Neural-network predictions for known or invented materials (not first-principles results).

Calculations on CoAg3B2 in Pm with ML-r²SCAN yield a largest principal plasma frequency of 4.06 eV.
Calculations on the neutral Vac_S defect in Ta3S in I-42m (S-rich) with ML-r²SCAN yield a total moment difference (final − initial) of 0.00 μB.
Calculations on Mg3RuPt4 in I4/mmm with ML-r²SCAN yield a R(550 nm) of 63.2 %.
Calculations on Tl2Cu4S3 in C2/m with ML-r²SCAN yield a transverse wave speed c_T of 1.48 km/s.